Note: every value here is a machine-learned estimate of the named method's result; none was calculated or measured. Some random noise has been added.

Our surrogate HSE06 estimate of the pairwise binding energy for the nearest-neighbour configuration of the Ag_i defect and the O interstitial in 3C-SiC (remark: all defects neutral) is about 2.4 eV.
Note that the surrogate r2SCAN segregation energy per dopant atom for Ge at a site normally held by Si where TiRh3 meets Si(001) (remark: an idealized interface) is -0.1 eV.
The surrogate HSE06 result for the binding energy (neutral pair relative to its separate neutral parts, positive if bound) of Cr occupying one Cd site and one O atom in an interstitial position side by side in CdTe is 3.03 eV.
The table lists the surrogate r2SCAN bulk-to-interface transfer energy (dopant energy at the best interface site minus that in the semiconductor) for a substitutional N atom at the CaPb3/Si(001) interface (remark: an idealized interface) as -2.6 eV.
Note that the surrogate r2SCAN impurity-modified work of separation for a layer of CuZn(110) on a substrate of Mg-ended KMgF3(001) (cubic perovskite structure) with 13.8 F atoms per square nanometre sandwiched between them (remark: not checked against measurements) is about 0.48 J/m2.
In the case of a single Ag interstitial added to a vacancy decorated with two C on adjacent substitutional sites in silicon (remark: all defects neutral), the binding energy of the added interstitial from surrogate HSE06 is 4.6 eV.
This section concerns a pair of adjacent defects in tetragonal SrTiO3 comprising the Li interstitial and interstitial Cu, whose neutral binding energy (referenced to the two isolated neutral defects, positive if pairing is favoured) in surrogate HSE06 is 1.2 eV.
In the case of the nearest-neighbour configuration of the Mg_Zn substitutional defect and a single Cr atom replacing Zn in ZnS (F-43m) (remark: all defects neutral), the binding energy from surrogate HSE06 is about 0.7 eV.
